Calculated results with some random noise added

[approximate HSE06] wurtzite GaN, vacant gallium site paired with a V_N vacancy: binding energy (positive if they attract) (v_Ga(+1) + v_N(+2) → v_Ga–v_N(+3)) = 2.12 eV